Neural-network predictions for known or invented materials:

- R$\bar{3}$m Ba$_{3}$Nb$_{2}$O$_{8}$ (01$\bar{1}$2) contacted by P6/mmm BaAg$_{5}$ (11$\bar{2}$1): ML-r2SCAN+rVV10 with HSE06 band edges (remark: this method failed a lab check) n-type Schottky barrier 1.6 eV
- P6$_{3}$/mmc Al$_{5}$C$_{3}$N (0001) contacted by I4/mmm TaNi$_{2}$ (001): ML-r2SCAN+rVV10 with HSE06 band edges (remark: this method failed a lab check) n-type Schottky barrier 0.7 eV
- P2$_{1}$ HfZrO$_{4}$ (001) [ferroelectric hafnia (100)] contacted by P6$_{3}$/mmc Ta$_{2}$GaC (0001): ML-r2SCAN+rVV10 with HSE06 band edges (remark: this method failed a lab check) n-type Schottky barrier 1.3 eV
- Pm-3m BaMoO3(100) on Fm-3m PbSe(100): ML-r2SCAN+rVV10 with HSE06 band edges (remark: this method failed a lab check) n-type Schottky barrier -0.5 eV
- P4$_{3}$2$_{1}$2 Cu$_{2}$S (100) contacted by P6/mmm YGa$_{2}$ (10$\bar{1}$1): ML-r2SCAN+rVV10 with HSE06 band edges (remark: this method failed a lab check) n-type Schottky barrier 0.5 eV
- F$\bar{4}$3m InP (110) contacted by Fm$\bar{3}$m ZrC (100): ML-r2SCAN+rVV10 with HSE06 band edges (remark: this method failed a lab check) n-type Schottky barrier 0.4 eV
- Pm-3m HfIr3(100) on P-3m1 Pr2O2S(01-11): ML-r2SCAN+rVV10 with HSE06 band edges (remark: this method failed a lab check; 4f levels left out) n-type Schottky barrier 1.3 eV
- Pca2$_{1}$ ZrO$_{2}$ (110) contacted by P$\bar{6}$m2 LiPd (10$\bar{1}$0): ML-r2SCAN+rVV10 with HSE06 band edges (remark: this method failed a lab check) n-type Schottky barrier 1.8 eV
- R3m GeTe (11$\bar{2}$0) contacted by Pm$\bar{3}$m RuAl (100): ML-r2SCAN+rVV10 with HSE06 band edges (remark: this method failed a lab check) n-type Schottky barrier 0.5 eV
- Pm$\bar{3}$m LaAlO$_{3}$ (110) contacted by P6$_{3}$/mmc Ti$_{2}$GaN (10$\bar{1}$0): ML-r2SCAN+rVV10 with HSE06 band edges (remark: this method failed a lab check) n-type Schottky barrier 0.5 eV
- Fm$\bar{3}$m Mg$_{2}$Sn (111) contacted by Fm$\bar{3}$m Pt (111): ML-r2SCAN+rVV10 with HSE06 band edges (remark: this method failed a lab check) n-type Schottky barrier 0.0 eV
- Fm$\bar{3}$m Cs$_{2}$ZrCl$_{6}$ (111) contacted by Fm$\bar{3}$m Pd (111): ML-r2SCAN+rVV10 with HSE06 band edges (remark: this method failed a lab check) n-type Schottky barrier 1.4 eV
- R$\bar{3}$c Cr$_{2}$O$_{3}$ (10$\bar{1}$1) contacted by P6/mmm LaCu$_{2}$ (10$\bar{1}$1): ML-r2SCAN+rVV10 with HSE06 band edges (remark: this method failed a lab check) n-type Schottky barrier 1.7 eV
- Pnnm PtO$_{2}$ (010) contacted by P4/mmm MnPt (110): ML-r2SCAN+rVV10 with HSE06 band edges (remark: this method failed a lab check) n-type Schottky barrier 1.1 eV
- F$\bar{4}$3m BeSe (110) contacted by Fm$\bar{3}$m Ni (111): ML-r2SCAN+rVV10 with HSE06 band edges (remark: this method failed a lab check) n-type Schottky barrier 1.4 eV
- Fm-3m TiC(100) on P4mm PbTiO3(100): ML-r2SCAN+rVV10 with HSE06 band edges (remark: this method failed a lab check) n-type Schottky barrier 0.9 eV
- P$\bar{3}$m1 BaCd$_{2}$As$_{2}$ (10$\bar{1}$1) contacted by I4/mcm Mo$_{5}$Si$_{3}$ (100): ML-r2SCAN+rVV10 with HSE06 band edges (remark: this method failed a lab check) n-type Schottky barrier 0.2 eV
- Fm$\bar{3}$m K$_{2}$SnCl$_{6}$ (111) contacted by Fm$\bar{3}$m Co$_{2}$FeAl (111): ML-r2SCAN+rVV10 with HSE06 band edges (remark: this method failed a lab check) n-type Schottky barrier -0.1 eV
- I$\bar{4}$2d ZnGeAs$_{2}$ (110) contacted by I$\bar{4}$ Zr$_{3}$Te (110): ML-r2SCAN+rVV10 with HSE06 band edges (remark: this method failed a lab check) n-type Schottky barrier 0.5 eV
- P4$_{2}$/ncm AuBr (001) contacted by C2/m NbAs$_{2}$ (10$\bar{1}$): ML-r2SCAN+rVV10 with HSE06 band edges (remark: this method failed a lab check) n-type Schottky barrier 1.6 eV
- F$\bar{4}$3m BeTe (110) contacted by Pnnm NiSb$_{2}$ (110): ML-r2SCAN+rVV10 with HSE06 band edges (remark: this method failed a lab check) n-type Schottky barrier 1.6 eV
- Pm-3m ZrRu(100) on Pmc21 AlGaN2(100) [wurtzite (11-20)], fit 4: ML-r2SCAN+rVV10 with HSE06 band edges (remark: this method failed a lab check) n-type Schottky barrier 1.9 eV
- Pnma La$_{2}$TiO$_{5}$ (100) contacted by I$\bar{4}$3d Y$_{2}$C$_{3}$ (110): ML-r2SCAN+rVV10 with HSE06 band edges (remark: this method failed a lab check) n-type Schottky barrier 0.7 eV
- R$\bar{3}$m CaCN$_{2}$ (01$\bar{1}$2) contacted by I4$_{1}$md NbP (001): ML-r2SCAN+rVV10 with HSE06 band edges (remark: this method failed a lab check) n-type Schottky barrier 1.7 eV